Machine-learning estimates for real and hypothetical materials (not calculations):

NaS6ScZr2 (C2/m, no. 12); ML-HSE06; predicted direct band gap: 2.70 eV
Ir8LaPd3 (R3m, no. 160); ML-r²SCAN; intensity reflection coefficient at 650 nm: 70.4 %
O5Sr2Te (Cmcm, no. 63); ML-r²SCAN; predicted lowest direct bandgap including spin-orbit interaction: 2.97 eV
HfTaMoTl (P-31m); ML-r²SCAN; d ln M/d ln V: 5.03
BeMg12S13 (R3, no. 146); ML-r2SCAN+rVV10; T_D derived from the average phonon frequency: 492 K
Ba2Ir2Ga3Ge (Cm); ML-r²SCAN; Im ε_inter at ħω = 2 eV: 11.4
B28C5PdRb2 (P-1, no. 2); ML-r²SCAN; valence-band separation E_v1 − E_v2: 0.202 eV
LaNi2Sb2 (C2/m, no. 12); ML-r²SCAN; intensity reflection coefficient at 633 nm: 48.2 %